Estimated by a model fitted to DFT

Task: estimate the ML-HSE06 result for the Br(O)–Mn(i) complex in beta-gallia [C2/m].
Answer: E_bind for EF = Ev + Eg/2 (isolated defects minus complex) -0.96 eV

Q: What does ML-estimated HSE06 give for Si migration by the interstitial mechanism in BAs [F-43m] (zinc-blende, charge +4)?
A: The migration barrier is 2.58 eV.

Task: estimate the ML-HSE06 result for the La(Zr)–Li(Zr) complex in zircon-type ZrSiO4 (remark: shallow levels aren't counted).
Answer: (3-/4-) thermodynamic transition level above the valence band edge 2.13 eV

Q: What does ML-HSE06 give for the B(Si)–O(i) complex in low quartz (silicon dioxide)?
A: The E_bind for (B(Si)–O(i))¹⁺ formed from B(Si)⁰ + O(i)¹⁺ (isolated defects minus complex) is 2.11 eV.